# Predictions of a model fitted to DFT for real and hypothetical materials

RbCl(100)/AlF3(11-20) junction
functional: ML-r²SCAN+rVV10 with HSE06 band edges
valence-band offset (RbCl minus AlF3): 4.9 eV